These calculated values have been blurred a little, so none is exact

zinc-blende GaAs, Te at an As site next to a vacancy on the As site by approximate HSE06 (remark: the host may rearrange around Te_As–v_As(0); Te_As–v_As can rearrange into a lower defect; v_As can rearrange into a lower defect) => binding energy (positive if they attract) (Te_As(+1) + v_As(-1) → Te_As–v_As(0)) 1.07 eV
beta-Ga2O3 (C2/m), nearest-neighbour configuration of substitutional N on the O site and the Fe_Ga substitutional defect by approximate HSE06 => energy lowering upon pairing, Fe_Ga(0) + N_O(-1) → Fe_Ga–N_O(-1) -0.18 eV
zinc-blende SiGe, C on Si's site next to P on Si's site, an ordered alloy by approximate HSE06 (remark: C_Si–P_Si(+1) can rearrange into a lower defect; C_Si(0) can rearrange into a lower defect; P_Si(+1) can rearrange into a lower defect) => reaction energy gain for C_Si(0) + P_Si(+1) → C_Si–P_Si(+1) -0.34 eV
4H-SiC (P63mc), single C interstitial in the first coordination shell of an extra H atom between lattice sites by approximate HSE06 => binding energy (positive if they attract) (between neutral defects) 3.17 eV
diamond, Mg_C-N_C complex by approximate HSE06 => binding energy (positive if they attract) (Mg_C(-1) + N_C(+1) → Mg_C–N_C(0)) 3.64 eV
bixbyite In2O3 (Ia-3), complex of F at an O site and F on the O site by approximate HSE06 => charge-neutral pair binding energy 0.38 eV
wurtzite GaN, F atom occupying a N site next to Si in place of one Ga atom by approximate HSE06 => binding energy with pair and constituents neutral 0.42 eV
α-Al2O3 (R-3c), F_O-La_Al pair by approximate HSE06 => binding energy (positive if they attract) (F_O(-1) + La_Al(0) → F_O–La_Al(-1)) 1.89 eV
baddeleyite (ZrO2), first-neighbour pair formed by the Nb_Zr substitutional defect and substitutional Mg on the Zr site by approximate HSE06 => fixed-charge binding energy for Mg_Zr(-2) + Nb_Zr(-1) → Mg_Zr–Nb_Zr(-3) -0.59 eV
crystalline InGaZnO4, with Ga and Zn ordered in rows, nearest-neighbor pair of a vacant O site and the Ga vacancy by approximate HSE06 (remark: the host may rearrange around v_Ga(0); v_Ga can rearrange into a lower defect) => neutral complex dissociation energy 4.61 eV
rutile TiO2, Mg on the Ti sublattice paired with Mg at a site normally held by Ti at nearest-neighbour distance by approximate HSE06 (remark: sensitive to the host's soft mode; the host may rearrange around Mg_Ti–Mg_Ti(0)) => binding energy in the neutral charge state 0.75 eV
zinc-blende GaP, nearest-neighbor pair of Zn replacing a Ga atom and substitutional O on the P sublattice by approximate HSE06 => pair binding energy at total charge -2 -0.26 eV